Estimates from a network trained on simulations (not simulated directly).

When orthorhombic GdAuSi3 (Cmmm, No. 65) is calculated with ML-r²SCAN+rVV10, the formation energy is -0.49 eV per atom.
We ran ML-r2SCAN meta-GGA on orthorhombic Gd3PdSb2 (Pnma, No. 62) and found that its formation energy is -1.17 eV per atom.
We ran ML-r²SCAN+rVV10 on trigonal LiBiSe2 (P3m1, No. 156) and found that its formation energy is -0.79 eV per atom.
When tetragonal LuRh4B4 (P4_2/nmc, No. 137) is calculated with ML-r2SCAN meta-GGA, the formation energy is -0.61 eV per atom.